Estimates only: a machine-learned model predicted what each named method would give, and no value below is a calculation or measurement. Some random noise has been added.

If ML-HSE06 is used for the (Sc_i–O_i) defect complex in Si, the resulting complex binding energy (> 0 is attractive) for neutral pair from neutral constituents is 1.0 eV.
As for the complex formed when the fluorine interstitial joins a single Zn4V defect in diamond cubic Si, the neutral-interstitial binding energy with ML-HSE06 comes out at 2.53 eV.
Using ML-HSE06, we find that the interstitial trapping energy for a single sodium interstitial added to a complex of one vacancy and one Al on adjoining lattice sites in diamond cubic Si (Fd$\bar{3}$m) (remark: all defects neutral) is about 1.85 eV.
For the vacancy complexed with interstitial cobalt in germanium (Ge), ML-HSE06 gives the binding energy (positive if they attract) (between neutral defects) as 3.2 eV.
Q: What is the ML-HSE06 pairing energy for neutral pair from neutral constituents (positive means attraction) for Cu$_{\mathrm{Si}}$–Co$_{\mathrm{i}}$ in zinc-blende Si$_{0.5}$Ge$_{0.5}$ (No. 216, ordered mixed crystal)? A: 1.5 eV.
For the pairing energy for neutral defects (positive = bound) for the Mg–Li complex (Mg_Si–Li_Si) in elemental silicon-I, the ML-HSE06 value is 2.2 eV.
Using ML-HSE06, we find that the interstitial trapping energy (energy before capture minus energy after, neutral charge states throughout) for an extra hydrogen atom between lattice sites held at a dopant-vacancy complex of composition N4V in Si is 1.7 eV.
Modelling a single Ga2Te2V defect in diamond-cubic Ge (Fd-3m) with ML-HSE06, one finds that the overall cluster binding energy (all species neutral, positive when more stable than the fully separated parts) is 5.5 eV.
Result for a defect pair of a Li substitutional and a Hf interstitial defect (Li_Ge–Hf_i) in diamond-cubic germanium, ML-HSE06 level, complex binding energy (neutral pair from neutral constituents, positive means attraction): 2.5 eV.
ML-HSE06 pairing energy (neutral defects, positive if bound) for La on Ge's site next to Te on Ge's site in diamond-cubic Ge (Fd-3m): 2.0 eV.
Estimated binding energy E_b (isolated defects minus complex) for neutral pair from neutral constituents for the O(Ge)-O(i) associate in germanium (ML-HSE06): 1.6 eV.
If ML-HSE06 is used for a Pt dopant on a Si site paired with a Bi dopant on a Si site in zinc blende Si0.5Ge0.5 (atomically ordered alloy), the resulting binding energy (positive if they attract) (between neutral defects) is 1.2 eV.
The E_bind (energy cost of separating the pair) for neutral pair from neutral constituents obtained with ML-HSE06 for Li on Si's site next to interstitial Zn in zinc-blende SiGe (F-43m, an ordered alloy) is 4.2 eV.
The binding energy (energy released on pairing) for neutral defects that ML-HSE06 assigns to the molybdenum-titanium pair (Moᵢ–Ti_Ge) in diamond-cubic Ge (Fd3̄m) is 1.76 eV.
For the binding energy (positive if they attract) (between neutral defects) of B on Ge's site next to Ni on Si's site in zinc-blende SiGe (F-43m, an ordered alloy), ML-HSE06 yields 0.1 eV.
Entry for a single In2V defect in diamond cubic elemental silicon with a single iron interstitial attached: ML-HSE06 trap binding energy (last interstitial only, all species neutral, positive if trapped) = about 2.5 eV.
